* monoclinic Ag₂In₂SnSe₆ [Cc, No. 9]: ML-r2SCAN+rVV10 me* 0.139 m_e